According to ML-r²SCAN+rVV10, the C3H6NO5PZn (100) surface [P21/c, No. 14] has an ionization potential of 6.52 eV.

According to ML-DFT-r2SCAN, the Fr2K4H4O (001) surface [P21, No. 4] has an ionization potential of 2.73 eV.

At the ML-DFT-r2SCAN level, the NaCdSb (102) surface [Pnma, No. 62] shows an ionization potential of 3.72 eV.

According to ML-DFT-r2SCAN, the (40-1) surface of CeTh3O8 [C2/m] has an ionization potential of 6.17 eV.